Surrogate-model predictions

Bi(0001) on a MoP2(111) substrate
functional: ML-predicted r2SCAN+rVV10
work of separation: 0.79 J/m²

ZrMo2(110) on a Ca3SiO(001) substrate
functional: ML-predicted r2SCAN+rVV10
remark: this method failed a lab check: work of separation
work of separation: 1.72 J/m²

Ta3B2(110) on a PdHg(101) substrate
functional: ML-predicted r2SCAN+rVV10
work of separation: 3.57 J/m²

Be(0001) deposited on Co2Si-type Ni2Si(210)
functional: ML-predicted r2SCAN+rVV10
remark: this method has passed no lab check, and failed one on pairs that react
work of separation: 3.78 J/m²

ZrW2(100) on a Zr3Ge(100) substrate
functional: ML-predicted r2SCAN+rVV10
work of separation: 4.67 J/m²

Ru2Si(001) on a Pt2B(0001) substrate
functional: ML-predicted r2SCAN+rVV10
work of separation: 3.65 J/m²

TcP3(100) on an AgAlO2(11-20) substrate
functional: ML-predicted r2SCAN+rVV10
work of separation: 0.85 J/m²

AuSn(10-11) on an AlP(110) substrate
functional: ML-predicted r2SCAN+rVV10
remark: this method failed a lab check: work of separation
work of separation: 1.08 J/m²